README: all listed values are machine-learned estimates of what the stated method would give and should not be cited as calculations or measurements. Some random noise has been added.

The ML-predicted HSE06 functional places the neutral complex binding energy for the nearest-neighbour pair of the Li-on-Ge substitution and Ru at an interstitial site in germanium at 2.49 eV.
The ML-predicted HSE06 result for the interstitial trapping energy of the complex formed when the H interstitial joins a vacancy whose nearest neighbours include two Si in Ge (Fd-3m) (remark: all defects neutral) is about 2.3 eV.
Question: For Rh(001) on B-ended aluminium diboride-type NbB2(0001) with Cl at a coverage of 0.31 ML where the two meet (remark: this method has passed no lab check, and failed one on pairs that react), what is the impurity-modified work of separation in ML-predicted r2SCAN+rVV10? Answer: 1.7 J/m2.
For one Mn atom in an interstitial position at the interface of Si(001) with an overlayer of PdGe (remark: an idealized interface), the segregation energy at the ML-predicted r2SCAN level of theory is about -1.46 eV.
The ML-predicted HSE06 value of the neutral complex binding energy for interstitial S and the Sb_Zn substitutional defect side by side in wurtzite ZnO is 2.4 eV.
Applied to the nearest-neighbour pair of an extra Nb atom between lattice sites and the Cu interstitial in SiGe, ordered as zinc blende (the real alloy is random) (remark: all defects neutral), ML-predicted HSE06 gives the pair binding energy as 0.7 eV.
Q: What is the ML-predicted HSE06 neutral-pair binding energy (positive when the pair is more stable than its separate neutral parts) for vanadium substituting for Si with a single Pd interstitial as its nearest neighbour in Si (Fd-3m)? A: 1.9 eV.
For Re substituting for Ge in the first coordination shell of substitutional Bi on the Si site in SiGe, ordered as zinc blende (the real alloy is random), the pair dissociation energy (energy needed to split the neutral pair into isolated neutral defects) expected from ML-predicted HSE06 is 1.1 eV.
[ML-predicted r2SCAN+rVV10] The relaxed separation energy per unit area for Sn(100)/OsB2(210) (ruthenium diboride structure) with Mg impurities at 2.5e14 cm⁻² between film and substrate (remark: this method has passed no lab check, and failed one on pairs that react) is 1.57 J/m².
The short answer is that the ML-predicted HSE06 pair binding energy (energy of the isolated neutral defects minus that of the neutral pair) for zinc-blende BAs containing interstitial Co and substitutional N on the As site as nearest neighbours is 1.39 eV.
